Estimates for ideal, clean interfaces

At the estimated r2SCAN+rVV10 level, Pnma Cr3C2(100) on P213 PdGa(100) shows a work of separation of 3.11 J/m2.
According to estimated r2SCAN+rVV10, a tetragonal CuInS2 (110)/orthorhombic Ca3GeO (121) stack has a work of separation of 1.51 J/m2.
At the estimated r2SCAN+rVV10 level, R-3c Ga2O3(01-12) on R-3m Sr3V2O8(0001) shows a work of separation of 1.15 J/m2.
At the estimated r2SCAN+rVV10 level, a cubic BaSnO3 (110)/orthorhombic BaTiO3 (100) stack shows a work of separation of 1.51 J/m2.
According to estimated r2SCAN+rVV10, a cubic HoMg (100)/orthorhombic Cu3Al (100) stack has a work of separation of 2.73 J/m2.
At the estimated r2SCAN+rVV10 level, the C49-type TiSi2 (010)–Cd (0001) interface (remark: this method has passed no lab check, and failed one on pairs that react) shows a work of separation of 1.46 J/m2.
According to estimated r2SCAN+rVV10, a tetragonal AgGaS2 (101)/tetragonal Ba3In2O6 (001) stack has a work of separation of 0.78 J/m2.
At the estimated r2SCAN+rVV10 level, a tetragonal MnGa (001)/cubic TbMg (100) stack shows a work of separation of 3.02 J/m2.
According to estimated r2SCAN+rVV10, the ScB2 (10−11)–NiAl (110) interface (remark: this method has passed no lab check, and failed one on pairs that react) has a work of separation of 3.06 J/m2.
According to estimated r2SCAN+rVV10, a rhombohedral HgIn (01-12)/cubic ErMg (110) stack has a work of separation of 2.15 J/m2.
According to estimated r2SCAN+rVV10, a hexagonal ZnO (11-20)/tetragonal ZnGa2Se4 (100) stack has a work of separation of 0.42 J/m2.
At the estimated r2SCAN+rVV10 level, a hexagonal YGa2 (0001)/orthorhombic YGe (001) stack shows a work of separation of 1.78 J/m2.